Q: What does ML-DFT-r2SCAN give for a (103)-oriented surface of SbZrNi2 in P4/mmm?
A: The surface energy is 1.08 J/m².

Q: What does ML-r2SCAN+rVV10 give for an AlB2-type YSi2(10-11)/monoclinic As2Te3(100) junction (remark: this method failed a lab check)?
A: The work of separation is 0.49 J/m².